Estimated by a model fitted to DFT

[ML-predicted DFT-HSE06] GaAs (gallium arsenide), I substitutional on As paired with a P substitutional on As: binding energy (positive if they attract) (between neutral defects) = 0.11 eV
[ML-estimated DFT-HSE06] InP (indium phosphide), Al substitutional on In paired with a Si substitutional on In: binding energy (positive if they attract) (Fermi level at the valence band's top) = -0.06 eV
[ML-DFT-HSE06] wurtzite GaN in P63mc, Ca on Ga's site next to interstitial N: binding energy (positive if they attract) (Ca_Ga(-1) + N_i(+1) → Ca_Ga–N_i(0)) = 0.91 eV
[surrogate DFT-HSE06] MgO (magnesium oxide), P substitutional on O paired with the H interstitial: binding energy (positive if they attract) (P_O(+5) + H_i(+1) → P_O–H_i(+6)) = -1.23 eV
[estimated DFT-HSE06] tetragonal HfSiO₄ (hafnium silicate) in I4₁/amd, Al substitutional on Hf paired with a Ga substitutional on Si: binding energy (positive if they attract) (Fermi level at the conduction band's bottom) = -0.12 eV
[estimated DFT-HSE06] monoclinic hafnium oxide in P2₁/c, Nb substitutional on Hf paired with the Na interstitial: binding energy (positive if they attract) (Nb_Hf(+1) + Na_i(+1) → Nb_Hf–Na_i(+2)) = -0.08 eV
[ML-estimated DFT-HSE06] ZnO (zinc oxide), P substitutional on O paired with the N interstitial: binding energy (positive if they attract) (Fermi level at the conduction band's bottom) = -0.31 eV
[ML-DFT-HSE06] rutile tin dioxide, Ga substitutional on Sn paired with a Si substitutional on O: binding energy (positive if they attract) (Fermi level at mid-gap) = 3.26 eV
[ML-DFT-HSE06] beta-gallium oxide, Na substitutional on Ga paired with the N interstitial: binding energy (positive if they attract) (Fermi level at the host's own trapped hole's level) = 1.02 eV
[surrogate DFT-HSE06] β-Si3N4 in P63/m, Be on Si's site next to C on Si's site: binding energy (positive if they attract) (Be_Si(-2) + C_Si(-2) → Be_Si–C_Si(-4)) = -1.3 eV
[ML-estimated DFT-HSE06] cubic indium oxide, Mg substitutional on In paired with the K interstitial: binding energy (positive if they attract) (Mg_In(0) + K_i(+1) → Mg_In–K_i(+1)) = 0.34 eV
[estimated DFT-HSE06] Si (silicon), Cl interstitial paired with the H interstitial: binding energy (positive if they attract) (Fermi level at mid-gap) = 1.27 eV
[ML-estimated DFT-HSE06] monoclinic HfZrO₄ (HZO) in Pc, Ag substitutional on Hf paired with a Ti substitutional on Hf, alloy in an ordered configuration: binding energy (positive if they attract) (Ag_Hf(0) + Ti_Hf(0) → Ag_Hf–Ti_Hf(0)) = 0.37 eV
[surrogate DFT-HSE06] 4H-SiC in P63mc, F on C's site next to Mg on Si's site: binding energy (positive if they attract) (between neutral defects) = 5.74 eV
[surrogate DFT-HSE06] Ge (germanium), N at a substitutional site paired with Zn at a substitutional site: binding energy (positive if they attract) (N_Ge(+1) + Zn_Ge(-2) → N_Ge–Zn_Ge(-1)) = 1.41 eV
[ML-DFT-HSE06] A-lanthanum oxide, C substitutional on La paired with a C substitutional on O: binding energy (positive if they attract) (C_La(+1) + C_O(+4) → C_La–C_O(+5)) = 2.81 eV
[surrogate DFT-HSE06] AlN (aluminum nitride), B substitutional on Al paired with an I substitutional on N: binding energy (positive if they attract) (Fermi level at mid-gap) = 1.39 eV
[ML-predicted DFT-HSE06] α-alumina in R3̄c, Ca substitutional on Al paired with a Li substitutional on Al: binding energy (positive if they attract) (between neutral defects) = 1.48 eV
[surrogate DFT-HSE06] CuAu-type GaInAs₂, Ba substitutional on Ga paired with a Li substitutional on Ga, alloy in an ordered configuration: binding energy (positive if they attract) (Ba_Ga(+1) + Li_Ga(-1) → Ba_Ga–Li_Ga(0)) = 0.85 eV
[ML-predicted DFT-HSE06] AlAs (aluminum arsenide), Ag substitutional on Al paired with the K interstitial: binding energy (positive if they attract) (Ag_Al(-2) + K_i(+1) → Ag_Al–K_i(-1)) = 1.01 eV
[ML-estimated DFT-HSE06] 2H-WS2 in P63/mmc, Re on W's site next to Y on W's site: binding energy (positive if they attract) (between neutral defects) = 1.56 eV
[ML-DFT-HSE06] alpha-quartz silica, vacancy on the Si sublattice paired with the K interstitial: binding energy (positive if they attract) (v_Si(-2) + K_i(+1) → v_Si–K_i(-1)) = 4.57 eV
[ML-DFT-HSE06] monoclinic InGaZnO₄ (IGZO) in P2/m, As substitutional on Zn paired with a vacancy on the Ga sublattice, alloy in an ordered configuration: binding energy (positive if they attract) (As_Zn(+2) + v_Ga(-3) → As_Zn–v_Ga(-1)) = 2.39 eV
[ML-estimated DFT-HSE06] cubic diamond (carbon), Li at a substitutional site paired with Si at a substitutional site: binding energy (positive if they attract) (Li_C(0) + Si_C(0) → Li_C–Si_C(0)) = 2 eV